compound; symmetry; theory; result
Mg3Au4Al4; P-3m1; ML-DFT-r2SCAN; imaginary part of the interband dielectric function at 3 eV 13
trigonal MnHfCl6; #163; ML-r²SCAN+U+rVV10; ΔE to next CB (same spin) 0.0 eV